As5Zn4Al (space group P4/mmm)
functional: ML-r²SCAN
small-sphere absorption in water over the 700–1350 nm range: 8.45 μm²/μm³

Mg₅Ni₁₂Pd₅Au₂ (space group Im3̄m, no. 229)
functional: ML-r²SCAN
small-sphere absorption in water over the 700–1350 nm range: 4.37 μm²/μm³